compound, space group, functional, imaginary part of the dielectric constant due to interband transitions at 3 eV
CuSbPd₈Pt₂, "P4₂/mmc, tetragonal", ML-r2SCAN, 11
Pt₂TiY₃, "Fd-3m, cubic", ML-r2SCAN, 10
ZrTiAs2, P63mc, ML-r2SCAN, 12
Pd₅TmS, "P4/mmm, tetragonal", ML-r2SCAN, 13
Zr10Sc8In2Pd2Rh3, Pm, ML-r2SCAN, 13
Y6RhGa5, R-3, ML-r2SCAN, 14
ZnCu₂Nb, "Pmmn, orthorhombic", ML-r2SCAN, 14
PtSc₆As, "Pm-3, cubic", ML-r2SCAN, 9
AuCaGe, "Pnma, orthorhombic", ML-r2SCAN, 14
Cr₄InLuS₈, "F-43m, cubic", ML-r2SCAN, 6.1
GaIrLa, "P-62m, hexagonal", ML-r2SCAN, 16
La2Ru2B2Si, C2/m, ML-r2SCAN, 14
HfSn₃Cu₄Sr₂, "P-4m2, tetragonal", ML-r2SCAN, 11
PdSrAs₂, "Fmm2, orthorhombic", ML-r2SCAN, 9
SnGa₃Al₄Sr₂, "P-4m2, tetragonal", ML-r2SCAN, 21
Mn₂Ti₃P, "P6₃/mmc, hexagonal", ML-r2SCAN, 20
Y6PdSe4, Cmcm, ML-r2SCAN, 4.2
Sn₃Ba₇N₂, "Cmmm, orthorhombic", ML-r2SCAN, 11
HfZrZnC, P63mc, ML-r2SCAN, 11
Sn₄PtFe₂, "C2/m, monoclinic", ML-r2SCAN, 17
Ga₃Zn₁₄Mg₂La₂, "R-3m, rhombohedral", ML-r2SCAN, 14
Y₃HfSb₄, "R3, rhombohedral", ML-r2SCAN, 13
LiSn₂Pd₈, "P3₂21, trigonal", ML-r2SCAN, 9
Rh5In2Sb, I4/mmm, ML-r2SCAN, 12
NiCa₃O, "Pm-3m, cubic", ML-r2SCAN, 6.9
InTlIr₂Co₂Ti₂, "P-4m2, tetragonal", ML-r2SCAN, 23
Pd₄Mg₈Ce, "P6/mmm, hexagonal", ML-r2SCAN, 7.0
Cu₄Hf₃Mg, "R-3, rhombohedral", ML-r2SCAN, 10
Al₉Zr, "C2/m, monoclinic", ML-r2SCAN, 20
Y4Fe5Ag2Te2Se4, Cmcm, ML-r2SCAN, 10
CuSc₄S₂, "P6₃/mmc, hexagonal", ML-r2SCAN, 7.5
SnPd₄Sc₂Sb, "R-3m, rhombohedral", ML-r2SCAN, 11